{"compound": "In (101) deposited on MgWO4 (010) (wolframite type)", "method": "ML-r2SCAN+rVV10 with HSE06 band edges", "electron barrier [eV]": 0.68}